La2PtP2 (space group P6_3/mmc, No. 194); ML-DFT (r2SCAN); ΔH_f -1.63 eV atom⁻¹
Al5V5Tc4Mo6O30 (space group R3); ML-DFT (r2SCAN); ΔH_f -2.37 eV atom⁻¹
Ca9Zr3Nb6VN19 (space group C2/m, No. 12); ML-DFT-PBEsol; ΔH_f -1.42 eV atom⁻¹
Rb2Si2O5 (space group C2/c); ML-DFT (r2SCAN); ΔH_f -2.72 eV atom⁻¹